Values estimated by a neural network for possibly hypothetical materials

Formula, Space group, System, Functional, Remark, Result
"ScGa on Si(111), with segregated Y", -, -, ML-r2SCAN, -, γ_int -0.11 J/m²
elemental manganese, P6/mmm, dilute Cu dopant, ML-r2SCAN, -, ΔH_sol (elemental solute reference) -0.01 eV
CdCsNaO2, P6_3/m, -, ML-r2SCAN, -, bulk modulus 39.3 GPa
amorphous ZrO2 with a crystalline LuN overlayer, -, -, ML-r2SCAN, a learned potential made the glass, work of separation W_sep without relaxation 2.58 J/m²
Rb2SeSnTe, R3c, -, "ML-HSE06 with spin-orbit coupling where it matters, over all directions", -, m_e* 0.51 m_0
Ag2AlO4Sc, P-3m1, Ag antisite on the Sc site, ML-HSE06, further charges may be stable, (+/0) thermodynamic transition level above the valence band edge 0.19 eV
BeMg7S24Zn16, Pm, -, ML-r2SCAN, without LO-TO splitting, highest optical phonon frequency at Γ 446 cm⁻¹
AgCo5S8, F-43m, -, ML-r2SCAN, without LO-TO splitting, highest optical phonon frequency at Γ 411 cm⁻¹
Ti9Te4P16, I-4, -, ML-r2SCAN, -, estimated energy band gap 0.00 eV
FeSe3Y(001) surface, Pnma, from the bulk band edges, ML-r2SCAN, -, ionisation energy 5.48 eV
Rh(111) on N-ended TaN(11−21) (ε-TaN structure), -, -, ML-r2SCAN+rVV10, this method failed a lab check, work of separation W_sep 3.50 J/m²
O7V5, Cmmm, -, ML-r2SCAN, -, formation energy from the elements -2.57 eV/atom
AlO4RbTi(010) surface, Pna2_1, -, ML-r2SCAN, -, ionisation energy 5.97 eV
Cs3K3Sn2O3I4, P-3m1, -, ML-r2SCAN+rVV10, -, formation energy from the elements -1.64 eV/atom
melt-quenched amorphous Hf0.5Al0.44Nb0.06O1.81, -, -, ML-r2SCAN+rVV10, a learned potential made the glass, density 6.90 g/cc
Sr5Ta4O15, P-3c1, "neutral Sr vacancy, Sr-rich", ML-r2SCAN, -, E_f 9.39 eV
FeHfMgO6V, R3, -, ML-r2SCAN+U, -, shear modulus 85 GPa
MgGa3Te4, P-3m1, -, ML-r2SCAN, without LO-TO splitting, highest optical phonon frequency at Γ 300 cm⁻¹
melt-quenched amorphous Hf0.33As0.29Se0.38, -, -, ML-r2SCAN+rVV10, a learned potential made the glass, Young's modulus E 57 GPa
CrNbO4, I41md, "neutral O vacancy, O-rich", ML-r2SCAN, -, E_f 5.42 eV
ErAG (erbium aluminium garnet), -, -, ML-r2SCANh, -, high-frequency dielectric constant 3.33
Ho2Os2P3Zr, Cmcm, -, ML-r2SCAN, -, shear modulus 83 GPa
LaO5Tc, Cc, -, ML-r2SCAN, -, ε(0) 11.8
"P-3m1 CaI2(0001) on F-43m GaAs(111)B, fit 3", -, -, ML-r2SCAN+rVV10 with HSE06 band edges, -, valence band offset E_v(CaI2) − E_v(GaAs) -2.71 eV